Machine-learning estimates for known or invented materials:

KNbO3/AgTa0.5Nb0.5O3, pseudomorphic on SrTiO3(001) was studied in an ML model of a dielectric-dependent hybrid with spin–orbit coupling (remark: this method failed a lab check), where its CBO (AgTa0.5Nb0.5O3 relative to KNbO3) equals 0.42 eV. Within an ML model of a dielectric-dependent hybrid with spin–orbit coupling, NaSbO3/KTaO3 on Ba0.5Pb0.5SnO3(001) (remark: this method failed a lab check) is found to have a CBO (KTaO3 relative to NaSbO3) of 1.38 eV. β-(Al0.375Ga0.625)2O3/β-AlGaO3, pseudomorphic on β-Al0.5Ga1.5O3(010) was studied in an ML model of a dielectric-dependent hybrid with spin–orbit coupling (remark: this method failed a lab check), where its CBO (β-AlGaO3 relative to β-Al0.75Ga1.25O3) equals 0.32 eV. β-Al0.25In0.25Ga1.5O3/β-AlIn0.25Ga0.75O3 on β-AlIn0.25Ga0.75O3(001) was studied in an ML model of a dielectric-dependent hybrid with spin–orbit coupling (remark: this method failed a lab check), where its CBO (β-AlIn0.25Ga0.75O3 relative to β-Al0.25In0.25Ga1.5O3) equals 0.54 eV. K0.5Ag0.5NbO3/K0.5Na0.5NbO3, pseudomorphic on LSAT(001) was studied in an ML model of a dielectric-dependent hybrid with spin–orbit coupling (remark: this method failed a lab check), where its CBO (K0.5Na0.5NbO3 relative to K0.5Ag0.5NbO3) equals 0.06 eV. La0.5Y0.5Al0.5Sc0.5O3/BaTiO3, pseudomorphic on AgSbO3(001) was studied in an ML model of a dielectric-dependent hybrid with spin–orbit coupling (remark: this method failed a lab check), where its CBO (BaTiO3 relative to La0.5Y0.5Al0.5Sc0.5O3) equals -3.09 eV. Within an ML model of a dielectric-dependent hybrid with spin–orbit coupling, KTaO3/AgTa0.25Nb0.75O3, pseudomorphic on LaGaO3(001) (remark: this method failed a lab check) is found to have a CBO (AgTa0.25Nb0.75O3 relative to KTaO3) of -0.52 eV. Within an ML model of a dielectric-dependent hybrid with spin–orbit coupling, Ca0.5Pb0.5Zr0.5Sn0.5O3/SrZr0.75Hf0.25O3, pseudomorphic on PrScO3(001) (remark: this method failed a lab check) is found to have a CBO (SrZr0.75Hf0.25O3 relative to Ca0.5Pb0.5Zr0.5Sn0.5O3) of 0.23 eV. Within an ML model of a dielectric-dependent hybrid with spin–orbit coupling, Sr0.5Ca0.5Zr0.75Ti0.25O3/LaScO3 on Ba0.5Pb0.5Hf0.5Ti0.5O3(001) (remark: this method failed a lab check) is found to have a CBO (LaScO3 relative to Sr0.5Ca0.5Zr0.75Ti0.25O3) of 1.68 eV. Within an ML model of a dielectric-dependent hybrid with spin–orbit coupling, KTaO3/AgSbO3, pseudomorphic on YLuO3(001) (remark: this method failed a lab check) is found to have a CBO (AgSbO3 relative to KTaO3) of -1.99 eV. La0.5Y0.5Al0.25Sc0.75O3/NaTa0.5Sb0.5O3, pseudomorphic on SrTiO3(001) was studied in an ML model of a dielectric-dependent hybrid with spin–orbit coupling (remark: this method failed a lab check), where its CBO (NaTa0.5Sb0.5O3 relative to La0.5Y0.5Al0.25Sc0.75O3) equals -1.71 eV. β-Al0.75In0.25GaO3/β-AlGaO3, pseudomorphic on β-Al2O3(001) was studied in an ML model of a dielectric-dependent hybrid with spin–orbit coupling (remark: this method failed a lab check), where its CBO (β-AlGaO3 relative to β-Al0.75In0.25GaO3) equals 0.61 eV. Within an ML model of a dielectric-dependent hybrid with spin–orbit coupling, LaScO3/La0.5Bi0.5GaO3, pseudomorphic on Ba0.5Sr0.5TiO3(001) (remark: this method failed a lab check) is found to have a CBO (La0.5Bi0.5GaO3 relative to LaScO3) of -1.46 eV. Within an ML model of a dielectric-dependent hybrid with spin–orbit coupling, NaTaO3/NaNbO3, pseudomorphic on La0.5Bi0.5Ga0.75In0.25O3(001) (remark: this method failed a lab check) is found to have a CBO (NaNbO3 relative to NaTaO3) of -0.77 eV. SrZr0.5Hf0.5O3/KNbO3, pseudomorphic on GdScO3(001) was studied in an ML model of a dielectric-dependent hybrid with spin–orbit coupling (remark: this method failed a lab check), where its CBO (KNbO3 relative to SrZr0.5Hf0.5O3) equals -2.78 eV. Within an ML model of a dielectric-dependent hybrid with spin–orbit coupling, LaSc0.25Y0.75O3/SrTiO3, pseudomorphic on BiSc0.75Lu0.25O3(001) (remark: this method failed a lab check) is found to have a CBO (SrTiO3 relative to LaSc0.25Y0.75O3) of -3.08 eV.